These calculated values have been blurred a little, so none is exact

{"compound": "HfO2", "space_group": "Pca21", "system": "Si on Hf's site next to Y on Hf's site", "method": "approximate HSE06", "remark": "the host may rearrange around Si_Hf–Y_Hf(+1)", "complex binding energy, Si_Hf(+1) + Y_Hf(0) → Si_Hf–Y_Hf(+1) [eV]": 0.44}